# A fitted model's guesses for real and hypothetical materials

When the monolayer gallium telluride/indium(001) interface is calculated with ML-r2SCAN+rVV10 with HSE06 band edges (remark: this method failed a lab check), the electron barrier is 0.51 eV.
We ran ML-r2SCAN+rVV10 with HSE06 band edges on the monolayer hafnium diselenide/vanadium(110) interface (remark: this method failed a lab check) and found that its electron barrier is 0.27 eV.
We ran ML-r2SCAN+rVV10 with HSE06 band edges on the monolayer tin monoxide/gold(110) interface (remark: this method failed a lab check) and found that its electron barrier is 1.60 eV.
When the monolayer platinum disulfide/palladium ditelluride interface is calculated with ML-r2SCAN+rVV10 with HSE06 band edges (remark: this method failed a lab check), the electron barrier is 0.74 eV.
When monolayer PdSe2 on TiN(100) is calculated with ML-r2SCAN+rVV10 with HSE06 band edges (remark: this method failed a lab check), the electron barrier is 0.66 eV.
When monolayer Bi2Te3 on RhTe2 is calculated with ML-r2SCAN+rVV10 with HSE06 band edges (remark: this method failed a lab check), the electron barrier is -0.23 eV.
When monolayer PtSe2 on Ru(0001) is calculated with ML-r2SCAN+rVV10 with HSE06 band edges (remark: this method failed a lab check), the electron barrier is 1.13 eV.
We ran ML-r2SCAN+rVV10 with HSE06 band edges on the monolayer gallium selenide/zirconium ditelluride interface (remark: this method failed a lab check) and found that its electron barrier is 1.62 eV.
When the monolayer phosphorene/1T-TaS2 interface is calculated with ML-r2SCAN+rVV10 with HSE06 band edges (remark: this method failed a lab check), the electron barrier is 1.18 eV.
We ran ML-r2SCAN+rVV10 with HSE06 band edges on monolayer PtSe2 on ZrSiTe (remark: this method failed a lab check) and found that its electron barrier is 0.95 eV.
When the monolayer gallium selenide/cobalt disilicide (111) interface is calculated with ML-r2SCAN+rVV10 with HSE06 band edges (remark: this method failed a lab check), the electron barrier is 1.76 eV.
We ran ML-r2SCAN+rVV10 with HSE06 band edges on the monolayer arsenene/titanium(10-11) interface (remark: this method failed a lab check) and found that its electron barrier is 1.26 eV.
We ran ML-r2SCAN+rVV10 with HSE06 band edges on the monolayer germanium selenide/graphite interface (remark: this method failed a lab check) and found that its electron barrier is 1.40 eV.
We ran ML-r2SCAN+rVV10 with HSE06 band edges on the monolayer molybdenum diselenide/palladium ditelluride interface (remark: this method failed a lab check) and found that its electron barrier is 0.92 eV.
When the monolayer germanium monosulfide/dicalcium nitride interface is calculated with ML-r2SCAN+rVV10 with HSE06 band edges (remark: this method failed a lab check), the electron barrier is 0.94 eV.
When the monolayer palladium diselenide/ruthenium(0001) interface is calculated with ML-r2SCAN+rVV10 with HSE06 band edges (remark: this method failed a lab check), the electron barrier is 1.07 eV.
We ran ML-r2SCAN+rVV10 with HSE06 band edges on the monolayer α-In2Se3 (tetrahedral indium down)/Ti3C2Cl2 interface (remark: this method failed a lab check) and found that its electron barrier is 0.59 eV.
When monolayer InSe on TiTe2 is calculated with ML-r2SCAN+rVV10 with HSE06 band edges (remark: this method failed a lab check), the electron barrier is 0.92 eV.
When the monolayer tin monoxide/scandium(10-10) interface is calculated with ML-r2SCAN+rVV10 with HSE06 band edges (remark: this method failed a lab check), the electron barrier is 1.85 eV.
We ran ML-r2SCAN+rVV10 with HSE06 band edges on the monolayer bismuth oxybromide/Ti3C2Cl2 interface (remark: this method failed a lab check) and found that its electron barrier is -0.15 eV.
We ran ML-r2SCAN+rVV10 with HSE06 band edges on monolayer WSSe (S side down) on RhTe2 (remark: this method failed a lab check) and found that its electron barrier is 0.88 eV.
We ran ML-r2SCAN+rVV10 with HSE06 band edges on the monolayer gallium selenide/Cu3Au(111) interface (remark: this method failed a lab check) and found that its electron barrier is 0.77 eV.
We ran ML-r2SCAN+rVV10 with HSE06 band edges on the monolayer gallium telluride/ruthenium dioxide (110) interface (remark: this method failed a lab check) and found that its electron barrier is 1.40 eV.
We ran ML-r2SCAN+rVV10 with HSE06 band edges on monolayer MoSSe (Se side down) on Ta2Se (remark: this method failed a lab check) and found that its electron barrier is 0.41 eV.
We ran ML-r2SCAN+rVV10 with HSE06 band edges on the monolayer platinum disulfide/silver(111) interface (remark: this method failed a lab check) and found that its electron barrier is 0.81 eV.
When monolayer TiS3 on VTe2 is calculated with ML-r2SCAN+rVV10 with HSE06 band edges (remark: this method failed a lab check), the electron barrier is 0.36 eV.
When the monolayer molybdenum ditelluride/titanium disulfide interface is calculated with ML-r2SCAN+rVV10 with HSE06 band edges (remark: this method failed a lab check), the electron barrier is 1.42 eV.
We ran ML-r2SCAN+rVV10 with HSE06 band edges on the monolayer bismuth oxyiodide/niobium disulfide interface (remark: this method failed a lab check) and found that its electron barrier is 1.31 eV.
When the monolayer gallium selenide/titanium disulfide interface is calculated with ML-r2SCAN+rVV10 with HSE06 band edges (remark: this method failed a lab check), the electron barrier is 2.39 eV.
When the monolayer zirconium triselenide/titanium carbide (100) interface is calculated with ML-r2SCAN+rVV10 with HSE06 band edges (remark: this method failed a lab check), the electron barrier is 0.44 eV.
When monolayer BiOBr on Pd(100) is calculated with ML-r2SCAN+rVV10 with HSE06 band edges (remark: this method failed a lab check), the electron barrier is -0.23 eV.
We ran ML-r2SCAN+rVV10 with HSE06 band edges on the monolayer zirconium disulfide/zirconium silicon telluride interface (remark: this method failed a lab check) and found that its electron barrier is 0.29 eV.